Formula	Symmetry	Method	Total density of states (TDOS) at E_F [per eV per atom]
hexagonal IrOsRe6	No. 187	ML-DFT-r2SCAN	0.7